Calculated results with some random noise added

monoclinic HfO2, nearest-neighbor pair of Y replacing a Hf atom and a Sc atom occupying a Hf site by approximate HSE06 => binding energy at E_F = mid-gap 0.03 eV